ML estimates for possibly hypothetical materials

| Compound | Symmetry | Case | Theory | κ_lat without phonon-isotope scattering [W/m·K] |
|---|---|---|---|---|
| LiYF4 | I41/a | at 300 K | ML-r²SCAN | 5.9 |